Values estimated by a neural network for possibly hypothetical materials (not calculations):

compound, space group, functional, remark, result
(113) Zr₅VGe₄C surface, "Amm2, no. 38", ML-r2SCAN, -, surface energy per unit area 1.84 J/m²
(100) RbCu₂CrS₄ surface, "Ama2, no. 40", ML-r2SCAN+D4, -, work function φ 3.93 eV
NdOs₄Si₄, "Im3̄m, no. 229", ML-r2SCAN, -, bulk modulus B 222 GPa
amorphous W49B32Mo19, -, ML-r2SCAN, a learned potential made the glass, formation energy 0.08 eV/atom
ordered AgCd₀.₁₂₅Zn₁.₈₇₅BO₄, "I4̄, no. 82", ML-r2SCAN, -, hole effective mass mp* 5.6 m₀
"film of largely disordered CdHf on a-ZrO₂, with 2 O/nm² at the interface", -, ML-r2SCAN, a learned potential made the glass; this method failed a lab check, effective work function (EWF) 3.53 eV
Ti3Co2IrO7, P4/m, ML-r2SCAN+U, -, bulk modulus B 194 GPa
VSe₂/BiOI monolayer junction, -, ML-r2SCAN+rVV10, -, ideal work of separation (unrelaxed) 0.25 J/m²